{"formula": "KBaYWO6", "sg": "P-1", "case": "(001) surface, from the bulk band edges", "xc": "ML-DFT-HSE06", "IP [eV]": 5.5}
{"formula": "YbHf₄Ti₄BiP", "sg": "#139", "xc": "ML-DFT-r2SCAN", "shear modulus G [GPa]": 56}
{"formula": "(111̄) Sr₂LaSbO₆ surface", "sg": "#14", "xc": "an ML model of the study of adsorption in HSE06+D4 (starting from r²SCAN+rVV10's structures)", "HSE06-D4 E_ad of H [eV]": -0.2}
{"formula": "non-crystalline ScZrCo (atomic ratio Sc:Zr:Co = 68:23:9)", "xc": "ML-DFT-r2SCAN", "remark": "a learned potential made the glass", "mass per unit volume [g/cm³]": 4.2}